Task: estimate the ML-r2SCAN+rVV10 result for amorphous As87Nb11Ga2 oxide (remark: a learned potential made the glass).
Answer: ΔE_f -1.63 eV/atom

Q: What does ML-r2SCAN give for the (101̄0) facet of PrHf₃AuN₃ [P3̄, #147]?
A: The electron work function is 3.12 eV.

Task: estimate the ML-r2SCAN result for RbEu₃F₁₀ [Fm3̄m, #225] (remark: without LO-TO splitting).
Answer: highest-frequency Γ mode without LO–TO splitting 477 1/cm

Task: estimate the ML-PBEsol result for Al8Zn5AgPd2Ru5 [I4/mmm].
Answer: modulus of rigidity (G) 83 GPa

Task: estimate the ML-r2SCAN+rVV10 result for a film of tetragonal TiAl (101) on orthorhombic MgSiN₂ (010) (remark: this method failed a lab check).
Answer: work of interfacial separation 2.40 J m⁻²

Task: estimate the ML-HSE06 result for SrZrSO₆ [P2₁/c, #14].
Answer: estimated energy band gap 5.92 eV

Q: What does ML-r2SCAN+rVV10 with HSE06 band edges give for P-3m1 Ti2O(0001) on F-43m BeTe(110) (remark: this method failed a lab check)?
A: The φ_Bn is 1.02 eV.

Task: estimate the ML-r2SCAN result for the (010) facet of ScPaAg₂Ge₄Ru₂ [P2₁/m, #11].
Answer: surface energy γ 1.15 J m⁻²

Task: estimate the ML-r2SCAN+rVV10 with HSE06 band edges result for the V_S defect in Be₄Zn₂S₃O₃ [Fmmm, #69] (at the chemical potential limit most favorable to the defect) (remark: further charges may be stable).
Answer: ΔH_f (E_F = E_VBM + E_g/2) 2.18 eV

Task: estimate the ML-r2SCAN+rVV10 with HSE06 band edges result for Ni(111) on NaCl(001) (rock salt structure).
Answer: φ_Bn 2.73 eV

Task: estimate the ML-r2SCAN with HSE06's shift result for a-Zn-Ga-W-O (cation ratio Zn:Ga:W = 62:33:5) (remark: a learned potential made the glass; this method failed a lab check).
Answer: estimated Tauc gap 2.97 eV

Q: What does ML-HSE06 on a learned potential's paths give for Ag vacancy diffusion in AgGaCr₂O₈ [I4̄m2, #119] (ion charge: 1, path: the easiest)?
A: The migration energy ΔE_m is 1.50 eV.

Q: What does ML-r2SCAN give for K₂BeS₂ [Ibam, #72]?
A: The bulk modulus B_0 is 31.4 GPa.

Task: estimate the ML-r2SCAN+rVV10 with HSE06 band edges result for Pm-3m CoGa(110) on Cmc21 Si2N2O(110) (remark: this method failed a lab check).
Answer: φ_Bn 4.19 eV

Task: estimate the ML-r2SCAN result for Ag₂CdGeSeS₃ [Cm, #8].
Answer: modulus of rigidity (G) 15.3 GPa

Task: estimate the ML-r2SCAN+rVV10 result for LiAg₂AsBr₆ [R3, #146].
Answer: m_e* 1.25 mₑ

Q: What does an ML model of the study of adsorption in HSE06 (starting from r2SCAN's structures) give for the (001) surface of Ti8Ta3SbO26 [P2/m]?
A: The HSE06 ΔE_ads(H) is -0.28 eV.

Task: estimate the ML-r2SCAN+D3 result for amorphous Sb16As8Te76 (remark: a learned potential made the glass).
Answer: estimated electronic gap not counting tail states 0.85 eV

Task: estimate the ML-HSE06 result for Ca₃Ga₂N₄ [C2/m, #12].
Answer: optical dielectric constant 5.40

Task: estimate the ML-HSE06 result for LiAlP2Se6 [C2].
Answer: estimated energy band gap 2.67 eV

Task: estimate the ML-r2SCAN result for MgCdAsCl [I2₁2₁2₁, #24].
Answer: optical dielectric constant 5.15

Q: What does ML-r2SCAN give for the (211) facet of Nb₃Mn₂FeC [Fd3̄m, #227]?
A: The electron work function is 3.81 eV.

Q: What does ML-r2SCAN+rVV10 give for the RhNiSe₄ homobilayer (remark: this method failed a lab check)?
A: The interlayer separation energy is 0.672 J m⁻².

Task: estimate the ML-r2SCAN+rVV10 result for amorphous Hf58Ta42 oxide (remark: a learned potential made the glass).
Answer: ΔE_f -3.42 eV/atom